Rough figures, taken from calculations and perturbed at random

- hexagonal La2O3 [P-3m1], Ge on La's site next to N on O's site: approximate HSE06 (remark: Ge_La–N_O(+8) may not be converged; the host may rearrange around N_O(+7); N_O(+7) may not be converged) association energy (($\mathrm{Ge_{La}}$-$\mathrm{N_{O}}$)$^{8+}$ from $\mathrm{Ge_{La}}^{+}$ + $\mathrm{N_{O}}^{7+}$, positive if bound) 0.61 eV
- β-Ga$_2$O$_3$, Mg replacing Ga (MgGa): approximate HSE06 donor level (+/0) below E$_c$ 4.04 eV